ML-r2SCAN with hybrid band edges gives the a-Ga0.7Al0.3O1.09N0.27/4H-SiC interface (remark: a learned potential made the glass; this method failed a lab check) a conduction-band offset (insulator minus the semiconductor) of -0.77 eV.
ML-r2SCAN with hybrid band edges predicts that the a-SnSrO3/Ga2AsP interface (remark: a learned potential made the glass; this method failed a lab check) has a conduction-band offset (insulator minus the semiconductor) of -0.33 eV.
ML-r2SCAN with hybrid band edges predicts that the a-Mg0.8Ba0.2O/In2AsP interface (remark: a learned potential made the glass; this method failed a lab check) has a conduction-band offset (insulator minus the semiconductor) of 2.58 eV.
ML-r2SCAN with hybrid band edges predicts that the a-TiO1.71N0.19/gallium nitride interface (remark: a learned potential made the glass; this method failed a lab check) has a conduction-band offset (insulator minus the semiconductor) of 0.39 eV.
ML-r2SCAN with hybrid band edges gives the a-Ba0.7Be0.3O/gallium nitride interface (remark: a learned potential made the glass; this method failed a lab check) a conduction-band offset (insulator minus the semiconductor) of 1.10 eV.
ML-r2SCAN with hybrid band edges gives the a-MgO0.86N0.1/1L-WSe2 interface (remark: a learned potential made the glass; this method failed a lab check) a conduction-band offset (insulator minus the semiconductor) of 1.95 eV.
ML-r2SCAN with hybrid band edges predicts that the a-Ti0.6Tm0.4O1.8/In2AsP interface (remark: a learned potential made the glass; this method failed a lab check; 4f levels left out) has a conduction-band offset (insulator minus the semiconductor) of 2.01 eV.
ML-r2SCAN with hybrid band edges predicts that the a-Fe0.6Si0.4O1.46N0.16/gallium nitride interface (remark: a learned potential made the glass; this method failed a lab check) has a conduction-band offset (insulator minus the semiconductor) of 2.06 eV.
ML-r2SCAN with hybrid band edges gives amorphous Hf0.9Si0.1O2 on GaP (remark: a learned potential made the glass; this method failed a lab check) a conduction-band offset (insulator minus the semiconductor) of 1.68 eV.
ML-r2SCAN with hybrid band edges predicts that the a-Tm0.9Al0.1O1.5/4H-SiC interface (remark: a learned potential made the glass; this method failed a lab check; 4f levels left out) has a conduction-band offset (insulator minus the semiconductor) of 0.17 eV.
ML-r2SCAN with hybrid band edges gives the a-Zr0.8Sc0.2O1.9/1L-WS2 interface (remark: a learned potential made the glass; this method failed a lab check) a conduction-band offset (insulator minus the semiconductor) of 1.61 eV.
ML-r2SCAN with hybrid band edges predicts that amorphous SnZrO3 on GaN (remark: a learned potential made the glass; this method failed a lab check) has a conduction-band offset (insulator minus the semiconductor) of 0.04 eV.